# Values estimated by a neural network for materials that may not exist (not first-principles results)

K3Na(CrO4)2 (Fmm2, No. 42)
functional: ML-r²SCAN
high-frequency dielectric constant: 2.7

CuTa2F12 (copper tantalum fluoride) (P-1, No. 2)
functional: ML-HSE06
high-frequency dielectric constant: 2.2

SrClF (Pbcn)
functional: ML-HSE06
high-frequency dielectric constant: 2.6

TlCu3TiTa3O14 (R-3m, No. 166)
functional: ML-r²SCAN
electronic dielectric permittivity ε_el (r2SCAN meta-GGA): 6.8

TlSr2Nb3O10 (P4/mmm)
functional: ML-r²SCAN
electronic dielectric permittivity ε_el (r2SCAN meta-GGA): 4.7

SrNb2S6 (Pnma)
functional: ML-r2SCANh
high-frequency dielectric constant: 9

BaSrAu4O8 (barium strontium gold oxide) (I-4, No. 82)
functional: ML-r2SCAN+U and HSE06
high-frequency dielectric constant: 5.0

Rb2Cs4Co2O5 (rubidium cesium cobalt oxide) (P42/mnm, No. 136)
functional: ML-HSE06
high-frequency dielectric constant: 3.3

SrLa2Pt2PbO9 (Fd-3m, No. 227)
functional: ML-HSE06
high-frequency dielectric constant: 5.8

aluminium oxide hydroxide (AlO(OH)) (Cmc21, No. 36)
functional: ML-r2SCAN and r2SCAN+rVV10
high-frequency dielectric constant: 2.7

Cd2InGaSe2S2 (C2, No. 5)
functional: ML-r²SCAN
electronic dielectric permittivity ε_el (r2SCAN meta-GGA): 7.0

Pb2(PO4)Cl (P21/c, No. 14)
functional: ML-r²SCAN
electronic dielectric permittivity ε_el (r2SCAN meta-GGA): 3.9

C12H22LaO14 (C2)
functional: ML-r2SCAN and r2SCAN+rVV10
high-frequency dielectric constant: 2.5

Mg2NiO3 (magnesium nickel oxide) (P-3m1, No. 164)
functional: ML-HSE06
high-frequency dielectric constant: 3.5

BaCa2Cu2S6 (barium calcium copper sulfide) (C2, No. 5)
functional: ML-r²SCAN
high-frequency dielectric constant: 7.7

KNa11Rh6F36 (P3)
functional: ML-r²SCAN
high-frequency dielectric constant: 2.6